This document contains no calculations or measurements, only machine-learned estimates of what each named method would give. Some random noise has been added.

For the relaxed work of adhesion for the Mo(110)/Sc2O3(110) (bixbyite structure) boundary decorated with S at 2.9 atoms per nm² (remark: this method failed a lab check: a work of adhesion's change between two substrates), the ML-estimated r2SCAN+rVV10 value is 1.1 J m-2.
Evaluating the interfacial work of separation for K(110) bonded to Ti-terminated Ti2AlN(0001) (211 MAX structure) with 2.6e14 B atoms per square centimetre in between (remark: this method has passed no lab check, and failed one on pairs that react) with ML-estimated r2SCAN+rVV10 gives 1.1 J m-2.
The ML-estimated r2SCAN+rVV10 value of the work of separation after relaxation for a layer of Ag(111) on a substrate of TeO2(101) (paratellurite structure) with C impurities at 3.5e14 cm⁻² sandwiched between them (remark: this method failed a lab check: a work of adhesion's change between two substrates) is about 0.64 J m-2.
For the complex binding energy (positive if bound) for neutral pair from neutral constituents of Cd on Ge's site next to In on Ge's site in zinc-blende SiGe (F-43m, an ordered alloy), ML-estimated DFT-HSE06 yields 0.5 eV.
Applied to a substitutional zinc dopant adjacent to a substitutional titanium dopant (Zn_Ge–Ti_Ge) in diamond-cubic Ge, ML-estimated DFT-HSE06 gives the binding energy Eb for neutral pair from neutral constituents (positive means attraction) as 0.26 eV.
Evaluating the dopant segregation energy (best interface site relative to the semiconductor interior, negative if the interface is preferred) for an interstitial S atom at the interface between La and Si(110) (remark: an idealized interface) with ML-estimated DFT-r2SCAN gives -4.8 eV.
ML-estimated r2SCAN+rVV10 | an overlayer of Ti(0001) on ScN(001) (rock salt structure) with 4.0e14 atoms/cm² of H at the buried interface (remark: this method failed its lab check) | relaxed work of separation | about 3.0 J m-2
ML-estimated DFT-HSE06 | La on Si's site next to interstitial H in diamond cubic Si (Fd-3m) | association energy (neutral pair from neutral constituents, positive if bound) | about 2.4 eV
Estimated complex binding energy for neutral pair from neutral constituents (> 0 is attractive) for the S(O)–Br(O) complex in corundum (aluminium oxide) (ML-estimated DFT-HSE06): -0.27 eV.
If you need the energy of segregation (dopant at the optimal interface site minus dopant in the semiconductor) for a single Cu interstitial at the interface between amorphous In0.8Nb0.2O1.7 and Si(001) (remark: an idealized interface; a learned potential made the glass), ML-estimated DFT-r2SCAN gives 0.30 eV.
We report the ML-estimated DFT-HSE06 binding energy (positive if they attract) (between neutral defects) for Sc on Ga's site next to interstitial Cr in wurtzite GaN (P63mc) as 1.0 eV.
The predicted incremental binding energy (separate cluster and interstitial minus the combined complex, all neutral) for the defect in Ge made by adding an interstitial Fe atom to the dopant-decorated vacancy Bi2V, using ML-estimated DFT-HSE06, is about 2.1 eV.
The ML-estimated DFT-r2SCAN segregation energy per atom (most stable interface position minus a position inside the semiconductor) for the TiAl2 (relaxed from COD 1528043)/Si(110) heterointerface hosting the Bi-on-Si substitution (remark: an idealized interface) is about -0.8 eV.
[ML-estimated DFT-HSE06] The complex binding energy (neutral pair from neutral constituents, isolated defects minus complex) for a Ru_Sr-Cr_Ti pair in antiferrodistortive strontium titanium trioxide is 2.91 eV.
